Rough figures, taken from calculations and perturbed at random.

Approximate HSE06+SOC | interstitial As in the amorphous film of an a-Ti$_{0.50}$Si$_{0.50}$/Si contact (site 3, 4 Ti and 4 Si neighbors, sample 17) | change in electron barrier height (ΔΦ$_B$,n) | -0.08 eV
Approximate r2SCAN (VASP, relaxed) change in electron barrier height (ΔΦ$_B$,n) for interstitial As in the amorphous film of an a-Ti$_{0.50}$Si$_{0.50}$/Si contact (site 3, 2 Ti and 6 Si neighbors, sample 6): 0.09 eV.
Approximate HSE06+SOC predicts the change in electron barrier height (ΔΦ$_B$,n) for Sb for Ge in plane 3 (site 4, with 4 Si as neighbours) at a contact of amorphous Ni0.50(Si,Ge)0.50 on Si0.5Ge0.5, sample 2 to be about -0.7 eV.
For P substituting for Si in atomic plane 4 of the interface between amorphous Ni$_{0.50}$(Si,Ge)0.50 and Si$_{0.5}$Ge$_{0.5}$ (site 1, 4 Si nearest neighbours, sample 3), the change in electron barrier height (ΔΦ$_B$,n) at the approximate r2SCAN (Ansatz, unrelaxed, k points: 4) level of theory is -0.6 eV.
Applied to substitutional Sb on Si site 1 (1 Ni and 3 Si neighbors) in layer 1 of the a-Ni$_{0.50}$Si$_{0.50}$/Si interface (sample 4), approximate HSE06+SOC gives the change in electron barrier height (ΔΦ$_B$,n) as about -0.34 eV.
Method: approximate HSE06+SOC; property: change in electron barrier height (ΔΦ$_B$,n); structure: substitutional Se on Si site 2 (2 Mo and 3 Si neighbors) in layer 1 of the a-Mo$_{0.33}$Si$_{0.67}$/Si interface (sample 1); value: 0.11 eV.
If approximate r2SCAN (VASP, relaxed) is used for Se replacing Si at site 1, coordinated by 4 Ti and 3 Ge, in the amorphous layer of an a-Ti$_{0.62}$(Si,Ge)0.38/Si$_{0.5}$Ge$_{0.5}$ contact (sample 3), the resulting change in electron barrier height (ΔΦ$_B$,n) is -0.1 eV.
Question: For P for Si in the film (site 13, with 6 Ti and 1 Si as neighbours) at a contact of amorphous Ti0.50Si0.50 on Si, sample 8, what is the change in electron barrier height (ΔΦ$_B$,n) in approximate HSE06 (VASP, unrelaxed, k points: 2)? Answer: -0.05 eV.
In approximate r2SCAN (VASP, relaxed, force limit: 0.01), the change in electron barrier height (ΔΦ$_B$,n) associated with As for Ge in the film (site 24, with 7 Ti as neighbours) at a contact of amorphous Ti0.50(Si,Ge)0.50 on Si0.5Ge0.5, wide sample 6 is about -0.1 eV.
The short answer is that the approximate r2SCAN (VASP, unrelaxed, k points: 4) change in electron barrier height (ΔΦ$_B$,n) for substitutional P on Si site 2 (1 Zr and 4 Si neighbors) in layer 2 of the a-Zr$_{0.50}$Si$_{0.50}$/Si interface (sample 2) is about -0.1 eV.
In this work, the change in electron barrier height (ΔΦ$_B$,n) for a-Ti$_{0.62}$(Si,Ge)0.38/Si$_{0.5}$Ge$_{0.5}$ interface model 2 with Al_Ge in plane 3 (site 4, first shell of 3 Ge and 1 Si) at the approximate r2SCAN (Ansatz, on VASP's structure, k points: 4) level is 0.4 eV.
In this work, the change in electron barrier height (ΔΦ$_B$,n) for Sn substituting for Si in atomic plane 4 of the interface between amorphous Ti$_{0.33}$(Si,Ge)0.67 and Si$_{0.5}$Ge$_{0.5}$ (site 2, 4 Si nearest neighbours, sample 3) at the approximate r2SCAN (VASP, relaxed, force limit: 0.01, spin orbit: False) level is about -0.04 eV.
Based on approximate r2SCAN (VASP, relaxed), the change in electron barrier height (ΔΦ$_B$,n) for P substituting for Ge in the amorphous Ti$_{0.50}$(Si,Ge)0.50 contact film on Si$_{0.5}$Ge$_{0.5}$ (site 6 with 5 Ti, 1 Ge and 1 Si neighbors, wide sample 4) is estimated at about 0.0 eV.
The short answer is that the approximate r2SCAN (VASP, relaxed) change in electron barrier height (ΔΦ$_B$,n) for the Se-for-Ge substitution at plane 4, site 1 (4-fold coordinated by Ge) in a-Ti$_{0.50}$Ge$_{0.50}$-on-Ge contact sample 1 is about -0.86 eV.
Turning to the a-Ti$_{0.50}$Si$_{0.50}$/Si contact with Si-site S in the film (wide sample #9, site #8, neighbors 5 × Ti, 3 × Si), the approximate r2SCAN (VASP, relaxed) change in electron barrier height (ΔΦ$_B$,n) amounts to 0.1 eV.
